Estimates, from a fitted model

Columns: ML-estimated atomic volume [Å³ per atom]; ML-estimated hardness [HV]; ML-estimated thermal conductivity κ [W/(m K)]; ML-estimated formation enthalpy [eV/at.]
CuInAsS$_{4}$ is 22 180 1.20 -0.41
Pd$_{5}$Gd is 17.1 320 33.1 -0.50
Cs$_{1.7}$Rb$_{0.3}$MnO$_{4}$ is 21 230 1.06 -1.8
Ba$_{0.27}$Sr$_{0.73}$Cu$_{2}$O$_{2}$ is 15.3 360 1.15 -1.6
GaNaAs$_{2}$O$_{7}$ is 11.9 614 3.86 -1.8
NaVK$_{2}$Se$_{4}$ is 30 110 0.78 -1.1
BH$_{9}$SbC$_{3}$F$_{3}$ is 11.1 140 1.52 -0.70
Pb$_{7}$La$_{4}$Se$_{13}$ is 28 110 0.82 -1.2